Neural-network predictions (not simulated directly):

crystal & space group & system & functional & remark & result \\
\hline
ordered Ga$_{0.75}$Al$_{0.25}$N & P3m1 & - & ML-DFT-HSE06 & - & estimated E$_{gap}$ 3.61 eV \\
ZnAl$_2$SnO$_5$ & I4mm & - & ML-DFT-HSE06 & - & estimated E$_{gap}$ 3.05 eV \\
TeSeO4 & P42/n & O vacancy & ML-DD-RSH-CAM & further charges may be stable & donor level (1+/0) above E$_v$ 2.46 eV \\
P6$_3$/mmc vanadium aluminum carbide (0001)/Pbcn calcium metaniobate (010) interface & - & - & ML-r²SCAN+rVV10 with HSE06 band edges & this method failed a lab check & n-type Schottky barrier 0.97 eV \\